triclinic CrW₃O₁₂ [P1, #1], 300 K; ML-r2SCAN; κ_L (isotopically pure) 3.7 W/(m K)
monoclinic Na₃Ca₂TcO₆ [C2/m, #12], 300 K; ML-r2SCAN+U; κ_L (isotopically pure) 4.7 W/(m K)
Ca4CdCu2Se5S [I-4]; ML-r2SCAN+rVV10; lattice contribution to the thermal conductivity at 300 K (directional average, single isotope per element, r2SCAN + BTE) 1.03 W/(m K)
tetragonal Sr₁₀MgMo₄O₂₀ [I4/m, #87], 300 K; ML-r2SCAN; κ_L (isotopically pure) 2.94 W/(m K)